1L-GeS supported on vanadium diselenide
functional: ML-r²SCAN+rVV10
rigid work of separation: 0.33 J m⁻²

RbNa(O2)2 [P-1, triclinic]
functional: ML-hybrid DFT (HSE06)
high-frequency relative permittivity: 2.21

CdBe4Se5 (cadmium beryllium selenide) [Ama2, orthorhombic], (001) surface plane
functional: ML-r²SCAN+rVV10
ionization potential: 5.76 eV

PtAl2 [Fm-3m]
functional: ML-DFT-PBEsol
shear modulus G: 42.3 GPa